Calculated results with some random noise added

tungsten(IV) selenide (WSe2) in P6_3/mmc, #194, migration of the lanthanum interstitial, bulk 2H, +3 charge state by approximate r2SCAN meta-GGA (remark: r2SCAN's barrier changed by -0.38 eV from the smaller supercell to the larger, so it may not be converged in the cell's size) => 2D migration barrier in the (0 0 1) plane 1.72 eV